{"formula": "La2O2Se(0001) [P-3m1]/TiO2(101) [P42/mnm] stack", "xc": "ML-r2SCAN+rVV10 with HSE06 band edges", "valence band discontinuity ΔEv (positive if higher in the film) [eV]": 1.18}